These calculated values have been blurred a little, so none is exact.

Checked the approximate HSE06 binding energy (positive if they attract) (B_Ga(0) + v_Ga(-2) → B_Ga–v_Ga(-2)) for substitutional B on the Ga site next to a Ga-site vacancy in gallium nitride (remark: B_Ga–v_Ga can rearrange into a lower defect) and got 0.38 eV.
When substitutional Y on the Ca site next to a F-site vacancy in alpha-calcium fluoride is treated with approximate PBE0, the binding energy (positive if they attract) (Y_Ca(+1) + v_F(-1) → Y_Ca–v_F(0)) is 0.77 eV.
Applied to substitutional Si on the La site next to a La-site vacancy in hexagonal lanthanum oxide (P-3m1) (remark: Si_La–v_La can rearrange into a lower defect), approximate HSE06 gives the binding energy (positive if they attract) (Fermi level at mid-gap) as 0.98 eV.
The binding energy (positive if they attract) (Fermi level at the conduction band's bottom) that approximate HSE06 assigns to Hf on Al's site next to a vacancy of O in theta-Al2O3 (C2/m) is 1.37 eV.
The approximate PBE0 data give the binding energy (positive if they attract) (Zr_Si(0) + K_i(+1) → Zr_Si–K_i(+1)) for substitutional Zr on the Si site next to the K interstitial in alpha-quartz silica (P3_221) as 0.04 eV.
The approximate PBE0 data give the binding energy (positive if they attract) (Si_Hf(0) + Ti_Hf(0) → Si_Hf–Ti_Hf(0)) for substitutional Si on the Hf site next to substitutional Ti on the Hf site in hafnium oxide (Pca2_1) as about 0.79 eV.
Property: binding energy (positive if they attract) (N_O(-1) + Ti_Hf(0) → N_O–Ti_Hf(-1)); system: substitutional N on the O site next to substitutional Ti on the Hf site in hafnium oxide (Pca2_1); approximate r2SCAN value: about 0.34 eV.
The approximate HSE06 prediction for the binding energy (positive if they attract) (Mg_In(-1) + v_In(-3) → Mg_In–v_In(-4)) of substitutional Mg on the In site next to an In-site vacancy in bixbyite indium oxide (remark: Mg_In–v_In(-4) may not be converged) is about -1.30 eV.
